Properties predicted by machine learning for materials that may not exist:

1. amorphous Hf–W–Se (11 at.% Hf, 10 at.% W and 79 at.% Se): ML-r²SCAN+rVV10 (remark: a learned potential made the glass) modulus of elasticity in tension 20.9 GPa
2. amorphous Ge–As–Se–S (24 at.% Ge, 17 at.% As, 17 at.% Se and 42 at.% S): ML-r²SCAN+rVV10 (remark: a learned potential made the glass) modulus of elasticity in tension 17.9 GPa
3. amorphous La-Al-O-N (cation ratio La:Al = 52:48, N/(N+O) = 0.5): ML-r²SCAN+rVV10 (remark: a learned potential made the glass) modulus of elasticity in tension 99 GPa
4. amorphous TeAlOx (Te:Al = 56:44): ML-r²SCAN+rVV10 (remark: a learned potential made the glass) modulus of elasticity in tension 63 GPa